These calculated values have been blurred a little, so none is exact

We ran approximate HSE06 hybrid DFT on the Si_Hf–Sr_Hf center in polar orthorhombic hafnia (Pca2_1) and found that its E_b (energy released on pairing) for (Si_Hf–Sr_Hf) (q = -2) from Si_Hf (q = 0) + Sr_Hf (q = -2) is 0.9 eV.
When the S_Si–Se_Si center in diamond cubic silicon (Fd-3m) is calculated with approximate HSE06 hybrid DFT, the E_b (energy released on pairing) for (S_Si–Se_Si) (q = +2) from S_Si (q = +1) + Se_Si (q = +1) is 1.91 eV.
We ran approximate HSE06 hybrid DFT on Y on Al's site next to Zn on Al's site in alpha-Al2O3 (R-3c) and found that its E_b (energy released on pairing) for (Y_Al–Zn_Al) (q = 0) from Y_Al (q = 0) + Zn_Al (q = 0) is 0.29 eV.
When the As_N–F_N center in α-gallium nitride is calculated with approximate HSE06 hybrid DFT, the E_b (energy released on pairing) for neutral defects is 1.13 eV.
When the C_O–Ga_Si center in low quartz (silica) is calculated with approximate HSE06 hybrid DFT (remark: C_O–Ga_Si(+3) can rearrange into a lower defect; C_O–Ga_Si(+3) may not be converged; C_O–Ga_Si can rearrange into a lower defect; the host may rearrange around C_O–Ga_Si(+3)), the E_b (energy released on pairing) for (C_O–Ga_Si) (q = +3) from C_O (q = +2) + Ga_Si (q = +1) is 5.86 eV.
We ran approximate HSE06 hybrid DFT on the N_O–V_Mg center in magnesium oxide (Fm-3m) (remark: N_O–v_Mg can rearrange into a lower defect) and found that its E_b (energy released on pairing) for (N_O–V_Mg) (q = -3) from N_O (q = -1) + V_Mg (q = -2) is -1.38 eV.
When As on Ga's site next to B on Ga's site in zinc-blende GaAs (F-43m) is calculated with approximate HSE06 hybrid DFT, the E_b (energy released on pairing) for Fermi energy at the conduction band edge is 0.72 eV.
We ran approximate HSE06 hybrid DFT on the Ga_Si–P_C center in 4H-silicon carbide and found that its E_b (energy released on pairing) for neutral defects is 3.82 eV.
We ran approximate HSE06 hybrid DFT on S on O's site next to interstitial H in β-Ga2O3 (C2/m) and found that its E_b (energy released on pairing) for neutral defects is 0.17 eV.
When the V_O–V_Ti center in rutile (titanium dioxide) is calculated with approximate HSE06 hybrid DFT (remark: sensitive to the host's soft mode; the host may rearrange around v_O–v_Ti(+2); a lower state of v_O–v_Ti(+2) may be missing; the host may rearrange around v_Ti(0)), the E_b (energy released on pairing) for (V_O–V_Ti) (q = +2) from V_O (q = +2) + V_Ti (q = 0) is -0.1 eV.
We ran approximate HSE06 hybrid DFT on a vacancy of S next to a vacancy of S in 2H-MoS2 (P63/mmc) and found that its E_b (energy released on pairing) for Fermi energy at mid-gap is 0.05 eV.
When the Be_Al–Si_Al center in wurtzite aluminum nitride (P6_3mc) is calculated with approximate HSE06 hybrid DFT, the E_b (energy released on pairing) for neutral defects is 5.49 eV.
When the Al_Si–F_O center in hafnon (hafnium silicate) is calculated with approximate HSE06 hybrid DFT, the E_b (energy released on pairing) for (Al_Si–F_O) (q = +1) from Al_Si (q = 0) + F_O (q = +1) is 0.84 eV.
We ran approximate HSE06 hybrid DFT on the In_Zn–H_i center in zinc blende ZnSe and found that its E_b (energy released on pairing) for (In_Zn–H_i) (q = 0) from In_Zn (q = +1) + H_i (q = -1) is 0.65 eV.
When the B_Si–V_N center in β-silicon nitride is calculated with approximate HSE06 hybrid DFT, the E_b (energy released on pairing) for (B_Si–V_N) (q = +2) from B_Si (q = -1) + V_N (q = +3) is 4.13 eV.
When the Ga_Zn–W_In center in IGZO (P2/m) (compositionally ordered alloy) is calculated with approximate HSE06 hybrid DFT (remark: Ga_Zn–W_In(+4) may not be converged; W_In(+3) may not be converged), the E_b (energy released on pairing) for (Ga_Zn–W_In) (q = +4) from Ga_Zn (q = +1) + W_In (q = +3) is -0.56 eV.
When the C_As–H_i center in c-boron arsenide is calculated with approximate HSE06 hybrid DFT, the E_b (energy released on pairing) for neutral defects is 3.06 eV.
When a vacancy of In next to interstitial F in bixbyite In2O3 (Ia-3) is calculated with approximate HSE06 hybrid DFT (remark: v_In–F_i(0) can rearrange into a lower defect; the host may rearrange around v_In–F_i(0); v_In–F_i can rearrange into a lower defect; v_In(+2) can rearrange into a lower defect; the host may rearrange around v_In(+2); F_i(+1) can rearrange into a lower defect; F_i can rearrange into a lower defect), the E_b (energy released on pairing) for Fermi level at the host's own trapped hole's level is -0.32 eV.
When the Mg_In–V_P center in zinc blende indium phosphide (F-43m) is calculated with approximate HSE06 hybrid DFT, the E_b (energy released on pairing) for neutral defects is 2.02 eV.
When the La_Hf–Sr_Hf center in HZO (Pc) (compositionally ordered alloy) is calculated with approximate HSE06 hybrid DFT (remark: the host may rearrange around La_Hf–Sr_Hf(-1)), the E_b (energy released on pairing) for (La_Hf–Sr_Hf) (q = -1) from La_Hf (q = -1) + Sr_Hf (q = 0) is -0.3 eV.
We ran approximate HSE06 hybrid DFT on the Ge_C–V_C center in cubic diamond (carbon) and found that its E_b (energy released on pairing) for neutral defects is 5.97 eV.
When Mo on W's site next to N on Se's site in 2H-WSe2 (P63/mmc) is calculated with approximate HSE06 hybrid DFT, the E_b (energy released on pairing) for neutral defects is -0.36 eV.